Q: What does ML-r2SCAN on a learned potential's paths give for Ra hopping between interstitial positions in RaBiO4B in Pnma (ion charge: 2, path: the easiest)?
A: The migration barrier is 0.2 eV.